Approximate values: calculated results with some random noise added.

The entry for the W(Cd) alloy at 550 K records the approximate r²SCAN segregation energy at the most favourable site as -1.5 eV.
If approximate r²SCAN is used for the Ru(Li) alloy at 700 K, the resulting free energy of solute segregation to grain boundaries is about -0.54 eV.
For the Br interstitial at the interface between the Si layer and the underlying Si<sub>0.75</sub>Ge<sub>0.25</sub>(001) (1.66×10¹⁴ per cm²) (remark: the alloy is an ordered stand-in), approximate r²SCAN gives the interfacial segregation energy relative to bulk Si<sub>0.75</sub>Ge<sub>0.25</sub> as about -0.1 eV.
The approximate r²SCAN functional places the interfacial segregation energy relative to bulk Si<sub>0.5</sub>Ge<sub>0.5</sub> for Ga substituting for Ge or Si at the interface between Si<sub>0.5</sub>Ge<sub>0.5</sub> and the Ge(001) substrate (1.55×10¹⁴ per cm²) (remark: the alloy is an ordered stand-in) at about -0.2 eV.
The entry for an indium–magnesium defect pair (In<sub>Hf</sub>–Mg<sub>Hf</sub>) in baddeleyite-type HfO<sub>2</sub> (remark: the host may rearrange around In_Hf–Mg_Hf(0)) records the approximate HSE06 charge-state transition level (0/-1) under the CBM as 4.53 eV.
Property: pair binding energy (energy cost of separating the pair) for F<sub>O</sub><sup>+1</sup> + Ga<sub>Sn</sub><sup>+1</sup> → (F<sub>O</sub>-Ga<sub>Sn</sub>)<sup>+2</sup>; system: a fluorine–gallium defect pair (F<sub>O</sub>–Ga<sub>Sn</sub>) in tetragonal SnO; approximate HSE06 value: 0.56 eV.
For an aluminum–hydrogen defect pair (Al<sub>Hf</sub>–H<sub>i</sub>) in monoclinic ordered Hf<sub>0.5</sub>Zr<sub>0.5</sub>O<sub>2</sub> (Pc, an ordered alloy), approximate HSE06 gives the metastable charge-state transition level (0/-1) under the CBM as 0.15 eV.
